# ML estimates for materials that may not exist (not first-principles results)

Calculations on In on Zn's site in Zn5TeS4 (space group I-4m2) (in the growth that favours it most) with ML-r²SCAN+rVV10 with HSE06 band edges (remark: further charges may be stable) yield a formation energy with the Fermi level at midgap of 0.41 eV.
Calculations on NbFe on a HfSiO$_{4}$ substrate with ML-r²SCAN (remark: a learned potential made the glass; this method failed a lab check) yield a metal gate effective work function of 4.06 eV.
With ML-r²SCAN+rVV10, we obtain for the CaSO$_{4}$(010)/Ca$_{4}$Sb$_{2}$O(001) interface (remark: this method failed a lab check) a separation work of 0.45 J/m^2.
With ML-r²SCAN, we obtain for Sr$_{2}$P$_{6}$O$_{11}$ (space group P1) a high-frequency dielectric constant of 3.01.
Calculations on the P$_{0.6}$Hf$_{0.4}$O$_{2.3}$/GaN insulator-semiconductor interface with ML-r²SCAN with hybrid band edges (remark: a learned potential made the glass; this method failed a lab check) yield a conduction-band offset ΔE$_{c}$ (barrier for electrons) of 3.71 eV.
With ML-HSE06 + spin-orbit coupling, we obtain for the Hg$_{x}$Zn$_{1-x}$Se (x = 0.625)/GaSb heterojunction grown on GaSb(001) (remark: this method failed a lab check) a conduction band discontinuity ΔE$_{c}$ (positive if higher in GaSb) of 1.04 eV.
Calculations on Pb$_{2}$ZrTiO$_{6}$(110) [perovskite (100)] with a NiO(100) overlayer with ML-r²SCAN+rVV10 with HSE06 band edges yield a valence band discontinuity ΔE$_{v}$ (positive if higher in NiO) of 0.15 eV.
Calculations on YRuTe (space group I4mm) with ML-r²SCAN yield an ω$_{p}$ of 3.72 eV.